Surrogate-model predictions

With ML-HSE06, we obtain for Be on Zn's site next to C on O's site in wurtzite ZnO [P63mc] a binding energy (positive if they attract) (Be_Zn(0) + C_O(0) → Be_Zn–C_O(0)) of 0.13 eV.